Machine-learning estimates for real and hypothetical materials:

monoclinic InLiKI3 (No. 11) was studied in ML-r²SCAN+rVV10, where its mean electron effective mass equals 0.77 electron masses.